Estimated by a model fitted to DFT

{"formula": "zinc-blende ZnSe", "sg": "F-43m", "case": "single Li atom replacing Zn immediately neighbouring substitutional O on the Se site", "xc": "ML-HSE06", "binding energy (positive if they attract) (Fermi level at the valence band's top) [eV]": 0.49}
{"formula": "HfZrO4", "sg": "Pc", "case": "substitutional Cu on the Zr site immediately neighbouring a single As atom replacing Hf, an ordered alloy", "xc": "ML-estimated HSE06", "remark": "shallow levels aren't counted", "CBM-referenced depth of ε(0/-1) [eV]": 3.9}
{"formula": "beta-Ga2O3", "case": "Ge on Ga's site next to interstitial N", "xc": "ML-predicted HSE06", "pair binding energy for a Fermi level at mid-gap [eV]": -0.28}
{"formula": "polar orthorhombic HfO2", "case": "O interstitial next to one Te atom in place of a host O atom", "xc": "ML-estimated HSE06", "binding energy (positive if they attract) (Te_O(+4) + O_i(+2) → Te_O–O_i(+6)) [eV]": 1.62}
{"formula": "4H-SiC", "case": "Fe atom at an interstitial site next to a H atom at an interstitial site", "xc": "ML-HSE06", "Fermi-level-dependent binding energy at mid-gap [eV]": 0.93}
{"formula": "wurtzite GaN", "case": "Ni_i with charge +1", "xc": "surrogate r2SCAN", "activation energy for migration [eV]": 0.79}
{"formula": "α-quartz SiO2", "case": "interstitial Be next to interstitial Na", "xc": "surrogate HSE06", "binding energy (positive if they attract) (between neutral defects) [eV]": 0.63}
{"formula": "monoclinic ZrO2", "sg": "P21/c, no. 14", "case": "defect pair of a La-for-Zr substitution and a vanadium interstitial defect", "xc": "estimated hybrid DFT (HSE06)", "E_bind (isolated defects minus complex) for La_{Zr}^{0} + vanadium_{i}^{+3} -> (La_{Zr}-vanadium_{i})^{+3} [eV]": 0.39}
{"formula": "fluorite CaF2", "case": "-1 state of the As_F–V_F complex", "xc": "estimated r2SCAN", "migration enthalpy [eV]": 2.05}
{"formula": "2H-WSe2", "case": "F replacing a Se atom next to Si substituting for Se", "xc": "ML-HSE06", "binding energy (positive if they attract) (F_Se(+1) + Si_Se(-1) → F_Se–Si_Se(0)) [eV]": 0.79}
{"formula": "SiGe", "case": "-1 state of the Re interstitial, ordered zinc-blende", "xc": "estimated r2SCAN", "rate-limiting migration barrier [eV]": 1.39}
{"formula": "rutile GeO2", "sg": "P42/mnm", "case": "substitutional In on the Ge sublattice beside a C_O substitution", "xc": "ML-estimated HSE06", "remark": "shallow levels aren't counted", "transition level above valence band (-1/-2) [eV]": 2.96}